Surrogate-model predictions

ML-predicted r²SCAN+rVV10 gives VFeSb(110) covered by Ca2SnO4(010) a W_sep of 2.36 J m-2.
ML-predicted r²SCAN+rVV10 gives Fm-3m Cs2PbCl6(111) on R-3m KPrS2(0001) a W_sep of 0.56 J m-2.
ML-predicted r²SCAN+rVV10 predicts that NbB2(10-11) covered by MoP2(111) has a W_sep of 2.29 J m-2.
ML-predicted r²SCAN+rVV10 predicts that Ni2In3(01-11) covered by K(111) has a W_sep of 0.96 J m-2.
ML-predicted r²SCAN+rVV10 predicts that Cu3NbS4(110) covered by TlCl(110) has a W_sep of 0.67 J m-2.
ML-predicted r²SCAN+rVV10 predicts that Cmcm ScGe2(010) on R-3m Ba3As2O8(01-12) (remark: this method failed a lab check: work of separation) has a W_sep of 1.09 J m-2.
ML-predicted r²SCAN+rVV10 gives Ru(0001) covered by NbRh3(110) a W_sep of 4.56 J m-2.
ML-predicted r²SCAN+rVV10 gives P21/m TaS3(10-2) on Pnma NiSi(011) a W_sep of 1.12 J m-2.
ML-predicted r²SCAN+rVV10 predicts that R-3m NaErS2(10-11) on P63/mmc InSe(0001) has a W_sep of 0.26 J m-2.
ML-predicted r²SCAN+rVV10 gives I-42d AgAlSe2(110) on F-43m AlAs(110) a W_sep of 0.7 J m-2.
ML-predicted r²SCAN+rVV10 gives SrCl2(110) covered by ZnRh2O4(110) a W_sep of 1.19 J m-2.
ML-predicted r²SCAN+rVV10 gives WC(10-10) covered by NiSb2(110) a W_sep of 2.66 J m-2.
ML-predicted r²SCAN+rVV10 predicts that NaCl(110) covered by Ni3Si(110) (remark: this method failed a lab check: work of separation) has a W_sep of 0.85 J m-2.
ML-predicted r²SCAN+rVV10 gives P63/mmc BaAgSb(0001) on R-3c Fe2O3(0001) a W_sep of 1.5 J m-2.
ML-predicted r²SCAN+rVV10 gives SmRh(100) covered by β-Co(110) a W_sep of 4.13 J m-2.
ML-predicted r²SCAN+rVV10 predicts that MgAl2Se4(0001) covered by RbTmO2(10-14) has a W_sep of 0.31 J m-2.